Estimates, from a fitted model

# ML-estimated volume per atom [Å³/atom]; ML-estimated formation enthalpy per atom [eV/at.]; ML-estimated thermal conductivity [W/(m K)]; ML-estimated shear modulus [gigapascals]; ML-estimated linear thermal expansion coefficient [10⁻⁶/K]
La2MgZrO6 13.1 -3.7 3.6 80 9.1
In2F5 14.6 -2.6 2.0 20.2 23.3
TaH11Cd3NClO 11.7 -0.33 1.1 11.9 23.3
Si6Ni3H14N2O10 10.7 -1.3 2.3 19.1 17.7
Sr4Re1.96Te0.04NiO12 12.4 -2.4 2.1 55 11.2
MgBe2HoGa 16.4 -0.33 24 55 13.1
YbNb2O4 12.5 -2.9 5.4 92 7.5
Te5Cu2 27 -0.07 7.1 19.0 13.6